Predictions of a model fitted to DFT for possibly hypothetical materials (not first-principles results)

(10-10) CaAs<sub>2</sub>O<sub>6</sub> surface in P-31m, trigonal
functional: ML-DFT (r2SCAN)
surface energy per unit area: 1.15 J m-2

interface of KTaO<sub>3</sub> with Sr<sub>0.5</sub>Ca<sub>0.5</sub>Sn<sub>0.5</sub>Ti<sub>0.5</sub>O<sub>3</sub> on SrTiO<sub>3</sub>(001)
functional: an ML model of a dielectric-dependent hybrid+SOC
remark: this method failed a lab check
band offset VBM(KTaO<sub>3</sub>) − VBM(Sr<sub>0.5</sub>Ca<sub>0.5</sub>Sn<sub>0.5</sub>Ti<sub>0.5</sub>O<sub>3</sub>): 0.15 eV

non-crystalline (ZnO)<sub>0.835</sub>(SnO<sub>2</sub>)<sub>0.134</sub>(In<sub>2</sub>O<sub>3</sub>)<sub>0.031</sub>
functional: ML-DFT (r2SCAN)
remark: a learned potential made the glass
low-frequency dielectric constant: 13.5

K3Na3MgBr8 in R-3m
functional: ML-r2SCAN+rVV10
m<sub>h</sub>: 4.0 m₀

VPt<sub>2</sub> contact to SiGe(110)
functional: ML-r2SCAN with HSE06 band edges
remark: this method failed a lab check
E<sub>c</sub> − E<sub>F</sub> at the interface: 0.84 eV

C<sub>16</sub>H<sub>15</sub>BrSb<sub>2</sub>O in P-1, triclinic
functional: ML-r2SCAN+rVV10
formation energy from the elements: -0.04 eV/atom

interface of PbSnO<sub>3</sub> with KNbO<sub>3</sub> on PbHf<sub>0.5</sub>Sn<sub>0.5</sub>O<sub>3</sub>(001)
functional: an ML model of a dielectric-dependent hybrid+SOC
remark: this method failed a lab check
band offset VBM(PbSnO<sub>3</sub>) − VBM(KNbO<sub>3</sub>): 0.24 eV

In<sub>3</sub>MgSiAs<sub>4</sub>P in C222, orthorhombic
functional: ML-DFT (r2SCAN)
predicted E<sub>gap</sub>: 0.95 eV

CdBaPH in R-3m, rhombohedral
functional: ML-DFT (r2SCAN)
conduction-band effective mass: 0.38 m₀

interface of CdTe with ZnTe on InAs<sub>0.6875</sub>P<sub>0.3125</sub>(001)
functional: ML-HSE06+SOC
remark: this method failed a lab check
band offset CBM(ZnTe) − CBM(CdTe): 0.67 eV

HfMo<sub>2</sub> contact to ZnO(0001)
functional: ML-DFT (r2SCAN)
γ<sub>int</sub>: -4.20 J m-2

P21/m ZrS3(001) on Fm-3m HfO2(110)
functional: ML-r2SCAN+rVV10 with HSE06 band edges
band offset VBM(ZrS<sub>3</sub>) − VBM(HfO<sub>2</sub>): -0.58 eV